Surrogate-model predictions (not simulated directly):

ML-r²SCAN+rVV10 predicts that NbN (100)/1L-MoSe<sub>2</sub> has an unrelaxed work of adhesion of 1.05 J/m^2. ML-r2SCAN gives Li2MgSiTe4 (space group I-4) an electronic contribution to the dielectric constant from r2SCAN of 5.48. ML-r2SCAN gives Pd<sub>4</sub>Y<sub>2</sub>Zn<sub>3</sub> (space group P-3m1, trigonal) an E<sub>form</sub> of -0.69 eV/atom. ML-r2SCAN gives Co<sub>3</sub>GaGe<sub>2</sub> (space group P6/mmm, hexagonal) a K<sub>0</sub> of 159 GPa. ML-r²SCAN with HSE06 band edges gives a K atom occupying a Ba lattice site (K<sub>Ba</sub>) in BaSr<sub>4</sub>Au<sub>2</sub>O<sub>8</sub> (space group I4/mmm, tetragonal) (remark: further charges may be stable) a (0/1-) CTL above the VBM of 0.50 eV. ML-HSE06+SOC predicts that the interface of Al<sub>x</sub>Ga<sub>1−x</sub>Sb (x = 0.875) with MgSe (substrate: GaAs(001)) (remark: this method failed a lab check) has a conduction band offset of MgSe with respect to Al<sub>0.875</sub>Ga<sub>0.125</sub>Sb of 0.19 eV. ML-HSE06+SOC predicts that the interface of In<sub>0.875</sub>Al<sub>0.125</sub>As<sub>0.4375</sub>Sb<sub>0.5625</sub> with In<sub>x</sub>Ga<sub>1−x</sub>Sb (x = 0.5625) (substrate: InAs(001)) (remark: this method failed a lab check) has a conduction band offset of In<sub>0.5625</sub>Ga<sub>0.4375</sub>Sb with respect to In<sub>0.875</sub>Al<sub>0.125</sub>As<sub>0.4375</sub>Sb<sub>0.5625</sub> of 0.31 eV. ML-r2SCAN gives amorphous SiAlO<sub>x</sub>N<sub>y</sub> (Si:Al = 87:13, O:N = 72:28) (remark: a learned potential made the glass) an energy of formation of -2.31 eV/atom. ML-r2SCAN predicts that Fe<sub>8</sub>B(301) (space group I4/mmm, tetragonal) has a workfunction of 4.82 eV. ML-HSE06 predicts that AgLa12Zn11Se48 (space group Cmmm) has an E<sub>form</sub> of -1.19 eV/atom. ML-r²SCAN with HSE06 band edges predicts that Pd on In's site in RuIn3 (space group P42/mnm) (in the growth that favours it most) (remark: further charges may be stable) has a midgap formation energy of 1.90 eV. ML-r²SCAN+rVV10 predicts that LaAg<sub>3</sub>Sn<sub>2</sub> (space group P6/mmm, hexagonal) has a K<sub>0</sub> of 78 GPa. an ML model of a dielectric-dependent hybrid+SOC predicts that the interface of Sr<sub>x</sub>Pb<sub>1−x</sub>TiO<sub>3</sub> (x = 0.5) with La<sub>x</sub>Bi<sub>1−x</sub>ScO<sub>3</sub> (x = 0.5) (substrate: SrZrO<sub>3</sub>(001)) (remark: this method failed a lab check) has a conduction band offset of La<sub>0.5</sub>Bi<sub>0.5</sub>ScO<sub>3</sub> with respect to Sr<sub>0.5</sub>Pb<sub>0.5</sub>TiO<sub>3</sub> of 0.96 eV. ML-r²SCAN+rVV10 with HSE06 band edges predicts that Pb (111) bonded to LiF (110) has an n-type barrier height of 5.95 eV. ML-r2SCAN gives Cu<sub>5</sub>In<sub>2</sub>Al<sub>3</sub>O<sub>10</sub> (space group C2/m, monoclinic) (T/K = 300) an isotopically pure κ<sub>ph</sub> of 18.6 W/m·K. ML-HSE06 gives Si<sub>2</sub>O (space group Fm-3m, cubic) an estimated bandgap energy of 0.51 eV.